- K3Pa2NpN6 in C2/m: ML-r2SCAN meta-GGA compression modulus 90 GPa